Estimates, from a fitted model

For each compound: ML-estimated band gap E_g [eV]; ML-estimated enthalpy of formation [eV/atom]
SrLa4Zr0.05Ti3.95O15 is 3.85 -3.6
PbRuTe (No. 216) is 0.19 -0.15
lanthanum aluminum silver oxide LaAl2AgO5 is 3.83 -3.0
CsFeO2 (P63/mmc) is 3.02 -1.8
CdSbCl2O (Cmcm) is 3.03 -1.2
Si0.2Pb0.8O is 2.69 -1.6
sodium iron cobalt oxide NaFe0.84Co0.16O2 (No. 33) is 2.27 -1.8
NaSbTe1.8Hg0.2 is 0.83 -0.46
yttrium bismuth niobium oxide Y2.1Bi0.9NbO7 is 3.13 -3.1
Br19Cs7Pd3 is 1.56 -1.2
P4H6C3Br6 is 2.74 -0.13
cadmium zinc telluride Cd0.94Zn0.06Te is 1.54 -0.51
Si1.85Ge0.15TeSe3 is 1.90 -0.44
NaAlPO4(OH) is 7.81 -2.6
Si0.5Ge0.5O2 is 6.80 -2.6
BaYAgS3 is 2.61 -1.9